# Approximate values from a learned model for real and hypothetical materials (not simulated directly)

[ML-r2SCAN meta-GGA] Li4NpO5(110) surface (I4/m): ionization potential = 4.97 eV
[ML-r2SCAN meta-GGA] SrIn6Sn4 (P-6m2), (11-20) surface: E_surf = 0.38 J/m^2